Learned estimates of DFT results for possibly hypothetical materials (not simulated directly).

Calculations on R-3m KDyS2(0001) on C2/c Ta2O5(100) with ML-r2SCAN+rVV10 with HSE06 band edges (remark: 4f levels left out) yield an electron barrier from Ta2O5 into KDyS2 of 2.9 eV.
With ML-r2SCAN+rVV10 with HSE06 band edges, we obtain for CaF2(111) [Fm-3m] on SrMg2Sb2(0001) [P-3m1] an electron barrier from SrMg2Sb2 into CaF2 of 1.6 eV.
Calculations on AlF3(10-14) [R-3c] on BAs(110) [F-43m] with ML-r2SCAN+rVV10 with HSE06 band edges yield an electron barrier from BAs into AlF3 of 1.8 eV.
Calculations on KMgF3(100) [Pm-3m] on Si(100) [Fd-3m], coincidence cell 4 with ML-r2SCAN+rVV10 with HSE06 band edges yield an electron barrier from Si into KMgF3 of 3.2 eV.
With ML-r2SCAN+rVV10 with HSE06 band edges, we obtain for CoF2(100) [P42/mnm] on PtF4(100) [Fdd2], coincidence cell 2 an electron barrier from PtF4 into CoF2 of 2.1 eV.
With ML-r2SCAN+rVV10 with HSE06 band edges, we obtain for P-3m1 MgBe2N2(0001) on Fm-3m NaBr(100), fit 2 an electron barrier from NaBr into MgBe2N2 of 1.9 eV.
Calculations on AgIn5Se8(001) [P-42m] on SnF3(100) [Fm-3m] with ML-r2SCAN+rVV10 with HSE06 band edges yield an electron barrier from SnF3 into AgIn5Se8 of -0.9 eV.
Calculations on CoCr2O4(110) [Fd-3m] on ZnGa2O4(110) [Fd-3m], coincidence cell 2 with ML-r2SCAN+rVV10 with HSE06 band edges yield an electron barrier from ZnGa2O4 into CoCr2O4 of 0.9 eV.
Calculations on K2SnCl6(100) [Fm-3m] on Sb2S3(0001) [R-3m] with ML-r2SCAN+rVV10 with HSE06 band edges yield an electron barrier from Sb2S3 into K2SnCl6 of 1.6 eV.
Calculations on AlF3(01-12) [R-3c] on Cs2PtCl4(001) [P4/mmm] with ML-r2SCAN+rVV10 with HSE06 band edges yield an electron barrier from Cs2PtCl4 into AlF3 of -1.4 eV.
With ML-r2SCAN+rVV10 with HSE06 band edges, we obtain for Fdd2 Au2O3(110) on P4/nmm PrSF(001), fit 2 (remark: 4f levels left out) an electron barrier from PrSF into Au2O3 of 0.3 eV.
With ML-r2SCAN+rVV10 with HSE06 band edges, we obtain for ZnTe(110) [F-43m] on CuInS2(103) [I-42d] an electron barrier from CuInS2 into ZnTe of 1.0 eV.